Estimates, from a fitted model

# ML-estimated lattice parameter c [Å]; ML-estimated Young's modulus [gigapascals]; ML-estimated melting point [K]
Cr2InB (P63/mmc) = 12.2 211 1500
NaTbSe2 (R-3m) = 21.2 63 1700
Pr2Co12P7 (P-6) = 3.79 232 1600
Pd6BiSb (P63/mmc) = 7.7 95 1300
Cd0.1Mg1.9ZrTe2Se2 (I4/mmm) = 14.6 50 1400
BaCeCo2O6 (P4/mmm) = 7.8 166 1700
Sr2.7Ba0.3TiFeO6.76 (I4/mmm) = 18.8 183 1900
Lu0.98Bi0.02VS4 (I41/amd) = 8.4 58 1500
La3MgGaSe7 (P63) = 6.5 68 1500
HLaMn (P-3m1) = 6.0 79 1300
MnMgB2O6 (R-3) = 15.3 235 1500
W6Al7 (R-3m) = 15.5 281 2100
KPbClS (P4/nmm) = 16.6 32.7 920
La3InMnS7 (P63) = 6.3 72 1600
Ta2In0.1Ga0.9Co3 (P63/mmc) = 9.8 239 1800
Dy11.85IrCd1.15 (P63/mmc) = 9.2 65 1400
Sm4Ge2S3O7 (I41/amd) = 9.8 135 1900
MnPH3C2O3 (R-3) = 10.8 35.7 650
HgRb6Te4 (P63mc) = 9.1 18.5 1000
Ge4CoSb2 (I4/mcm) = 11.9 115 830
SrFAg0.7Bi1.3S3 (P4/nmm) = 15.5 62 1100
Mn2.66Rh5B1.98Ge0.02 (P4/mbm) = 3.01 220 1700
Ag4SnSe4 (P-421c) = 8.6 29.2 900
Na2Nb3O7 (P31c) = 8.8 144 1600